* trigonal Ni12SiAs3 in P-3: ML-GGA-PBEsol bulk modulus 212 GPa
* NaHgAs in Pnma: ML-r²SCAN energy of formation -0.31 eV/atom
* wurtz-stannite CdCu2SiSe4, chlorine-for-selenium substitution (ClSe): ML-HSE06 (remark: further charges may be stable) transition level above valence band (0/-1) 1.58 eV
* cubic VGe in Fm-3m: ML-r²SCAN phonon-limited resistivity at 300 K 60 μΩ cm
* monoclinic Zn6Ba3Si4TeO20 in C2/m: ML-r²SCAN (remark: without LO-TO splitting) top optical phonon 1038 cm-1
* GaAlSi2Se2 in R-3m, Si migration by the vacancy mechanism, charge: 2, path: the easiest: ML-HSE06 on a learned potential's paths migration barrier 1.21 eV
* InGa3N4 in P3m1: ML-r²SCAN energy of formation -0.46 eV/atom
* rhombohedral SnSb2Te4 (0001) with a tetragonal Ca3BN3 (110) overlayer: ML-r²SCAN+rVV10 with HSE06 band edges valence offset (film less substrate) 0.25 eV
* rhombohedral copper aluminum dioxide in R-3m, scandium-for-copper substitution (ScCu): ML-r²SCAN with HSE06 band edges (remark: further charges may be stable) transition level above valence band (0/-1) 3.20 eV
* tetragonal Au2Ir2NiCrPd2 in P-4m2: ML-r²SCAN plasma frequency 3.68 eV
* orthorhombic PtNa2Se2 in Cmc21, manganese-for-platinum substitution (MnPt): ML-r²SCAN with HSE06 band edges (remark: further charges may be stable) transition level above valence band (+1/0) 0.44 eV
* Ba3Ca3Ag4 in Amm2: ML-r²SCAN energy of formation -0.19 eV/atom